Surrogate-model predictions

Task: estimate the surrogate HSE06 result for the Na-on-Hf substitution with one Ca atom in place of a host Hf atom as its nearest neighbour in monoclinic HfO2 (P21/c).
Answer: binding energy (positive if they attract) (Ca_Hf(0) + Na_Hf(0) → Ca_Hf–Na_Hf(0)) 1.13 eV